Machine-learning estimates, not calculations

InTe (100)/Ti6O (10-10) interface / estimated r2SCAN+rVV10 / work of separation (WoS): 2.33 J/m²
β-Co (110)/ScNiBi (110) interface / estimated r2SCAN+rVV10 (remark: this method failed a lab check: work of separation) / work of separation (WoS): 2.86 J/m²
Fe (111)/RbHoO2 (0001) interface / estimated r2SCAN+rVV10 (remark: this method failed a lab check: work of separation) / work of separation (WoS): 0.34 J/m²
Cs (110)/Th (100) interface / estimated r2SCAN+rVV10 / work of separation (WoS): 0.46 J/m²
InAs (110)/ScPdSb (110) interface / estimated r2SCAN+rVV10 / work of separation (WoS): 1.78 J/m²
C2/m Nb2Se(001) on P6/mmm ThIr5(11-21) / estimated r2SCAN+rVV10 / work of separation (WoS): 2.83 J/m²
TiSi-terminated Mn5Si3-structured Ti5Si3 (0001) with a Ti (0001) overlayer / estimated r2SCAN+rVV10 (remark: this method has passed no lab check, and failed one on pairs that react) / interfacial cleavage energy: 4.3 J/m²
C2/m In2Ge2O7(010) on I4/mmm Sr4As2O(001) / estimated r2SCAN+rVV10 / work of separation (WoS): 2.02 J/m²
NiSi (001)/Rb2P3 (111) interface / estimated r2SCAN+rVV10 (remark: this method failed a lab check: work of separation) / work of separation (WoS): 1.07 J/m²
WSi2 (110)/Ca4As2O (101) interface / estimated r2SCAN+rVV10 (remark: this method failed a lab check: work of separation) / work of separation (WoS): 1.61 J/m²
TmAu (110)/LaLuO3 (001) interface / estimated r2SCAN+rVV10 (remark: this method failed a lab check: work of separation) / work of separation (WoS): 1.96 J/m²
SiO2 (100) (rutile type) with a Fe (110) overlayer / estimated r2SCAN+rVV10 (remark: this method failed a lab check: a work of adhesion's change between two substrates) / interfacial cleavage energy: 0.87 J/m²
YScO3 (100)/LaGaO3 (100) interface / estimated r2SCAN+rVV10 / work of separation (WoS): 3.06 J/m²
I-4 ZnIn2Te4(100) on F-43m ScNiSb(100) / estimated r2SCAN+rVV10 / work of separation (WoS): 1.35 J/m²
Th (100)/ThRh3 (100) interface / estimated r2SCAN+rVV10 / work of separation (WoS): 4.86 J/m²
PtIn2 (111)/TaB (111) interface / estimated r2SCAN+rVV10 / work of separation (WoS): 2.37 J/m²